Machine-learning estimates, not calculations

Compound; Method; Remark; Ideal work of separation (W_sep) [J/m²]
Pm-3m Ca3BiN(110) on P42/mnm SnO2(110); surrogate r2SCAN+rVV10; -; 1.79
film of HfO2(100) [Pca2_1] on Li2Se(111) [Fm-3m]; surrogate r2SCAN+rVV10; -; 0.55
Fm-3m Rh(111) on Pm-3m PbTiO3(110); surrogate r2SCAN+rVV10; this method failed a lab check: work of separation; 1.58
film of ZrW2(110) [Fd-3m] on Ti2AlC(0001) [P6_3/mmc]; surrogate r2SCAN+rVV10; -; 4.33
film of YRh2(110) [Fd-3m] on HgIn(01-12) [R-3m]; surrogate r2SCAN+rVV10; -; 2.71
film of NbIr3(110) [Pm-3m] on Na(100) [Im-3m]; surrogate r2SCAN+rVV10; -; 2.08
Pnnm RuSb2(010) on P42/mnm SnO2(101); surrogate r2SCAN+rVV10; -; 0.97